Values estimated by a neural network for known or invented materials (not calculations)

With ML-r2SCAN with HSE06 band edges, we obtain for S vacancy in AgZn2GaS4 (space group I4/mmm) (in the growth that favours it most) (remark: further charges may be stable) an E_form (EF at midgap) of 1.54 eV.
With ML-DFT (r2SCAN), we obtain for Mg2IrSi (space group Pm) an ωp of 5.10 eV.
Calculations on the interface between MgY and 6H-SiC (0001) with ML-DFT (r2SCAN) yield an energy per unit interface area of 0.96 J m-2.
With ML-DFT (r2SCAN), we obtain for the MgCr–amorphous SiO2 interface (remark: a learned potential made the glass; this method failed a lab check) an effective work function (EWF) of 3.37 eV.
Calculations on Sr3Mo2FeO9 (space group P-3m1) with ML-r2SCAN+U yield a shear modulus of elasticity of 90 GPa.
Calculations on Y5Cr2O12 (space group Pmn2_1) with ML-r2SCAN+U yield a bulk modulus of 150 GPa.
Calculations on BaSr7Ca4 (space group Cm) with ML-DFT (r2SCAN) yield a formation enthalpy of 0.02 eV atom⁻¹.
Calculations on Na3MgF5 (space group I4/mcm) with ML-DFT (r2SCAN) yield a conduction-band effective mass of 0.57 m_0.
Calculations on CaY7Ni12 (space group Amm2) with ML-DFT (r2SCAN) yield a formation enthalpy of -0.32 eV atom⁻¹.
Calculations on P6/mmm YGa2(0001) on P63/mmc BN(0001) with ML-r2SCAN+rVV10 with HSE06 band edges (remark: this method failed a lab check) yield an electron barrier height of 1.06 eV.
Calculations on Sr12Ni6Sn (space group Im-3) with ML-DFT (r2SCAN) yield an ωp of 1.65 eV.
With ML-DFT (r2SCAN), we obtain for a dilute Ta solute in bcc niobium metal an E_sol relative to the pure solute element of -0.01 eV.
With ML-r2SCAN with hybrid band edges, we obtain for the interface between amorphous Zr0.7Nb0.3O2.15 and GaN (remark: a learned potential made the glass; this method failed a lab check) a conduction band offset (Zr0.7Nb0.3O2.15 relative to GaN) of 0.98 eV.
Calculations on the crystalline Rh3Ir–amorphous HfO2 interface with ML-DFT (r2SCAN) (remark: a learned potential made the glass; this method failed a lab check) yield an effective work function (EWF) of 4.93 eV.
With ML-DFT (r2SCAN), we obtain for amorphous SiO2/HfO2 with a mixed-oxide dipole layer (75% Sc, 25% Nb) (remark: a learned potential made the glass; this method failed a lab check; the HfO2 is largely crystalline) a threshold-voltage change (ΔVTH) of -0.095 V.
With ML-DFT (r2SCAN), we obtain for LiAlSeS (space group I2_12_12_1) an ε(0) of 6.7.
Calculations on 64.9SiO2·31.1B2O3·4.1Al2O3 glass with ML-r2SCAN+rVV10 (remark: a learned potential made the glass) yield an elastic modulus (E) of 43.2 GPa.
Calculations on the (10-12) surface plane of BaHfSi3O9 (space group P-6c2) with ML-DFT (r2SCAN) yield an ionisation energy of 5.93 eV.
With ML-DFT (r2SCAN), we obtain for SrCs2SiF8 (space group P2/m) a mh of 11.8 m_0.
Calculations on the (110) surface of RbLiY2O4 (space group Cmcm) with ML-DFT (r2SCAN) yield an ionisation energy of 3.92 eV.
Calculations on Na2AuAsS4 (space group P2_1/m) with ML-r2SCAN and r2SCAN+rVV10 yield an electronic dielectric constant of 5.08.
With ML-DFT (r2SCAN), we obtain for Ge14As82S4 glass (remark: a learned potential made the glass) a dielectric constant κ (static) of 15.9.
With ML-DFT (r2SCAN), we obtain for Y6MnSi2Se14 (space group R-3c) (at 300 K) an isotopically pure κph of 0.91 W m-1 K-1.
Calculations on Ca3Ga4Si2 (space group C2/m) with ML-DFT (r2SCAN) yield a bulk modulus of 59 GPa.
Calculations on the (11-20) surface plane of KSrTm2Ag2O4 (space group P3m1) with ML-DFT (r2SCAN) yield an electron work function of 2.37 eV.
With ML-DFT (r2SCAN), we obtain for the (0001) surface plane of Ru34AlO2 (space group R-3m) an electron work function of 5.48 eV.
Calculations on Y7In5FeCuPt3 (space group Pmm2) with ML-DFT (r2SCAN) yield an ωp of 2.49 eV.
With ML-DFT (r2SCAN), we obtain for the (001) surface plane of Ba3Pb9Bi4I4Br8 (space group P4/mmm) a surface energy γ of 0.07 J m-2.
Calculations on Li2Nb2Tl4Si3S12 (space group P42/mmc) with ML-r2SCAN and r2SCAN+rVV10 yield an ε(0) of 15.1.
With ML-r2SCAN+rVV10 with HSE06 band edges, we obtain for a film of ErAuSn (110) on BaMoO4 (001) (remark: 4f levels left out) a ΔEv (ErAuSn relative to BaMoO4) of 4.85 eV.
Calculations on Zr5Ge3 on GaN(0001) with ML-r2SCAN with HSE06 band edges (remark: this method failed a lab check) yield an electron barrier height of 0.54 eV.
With ML-DFT (r2SCAN), we obtain for the interface between PdSi and diamond (111) an energy per unit interface area of 3.26 J m-2.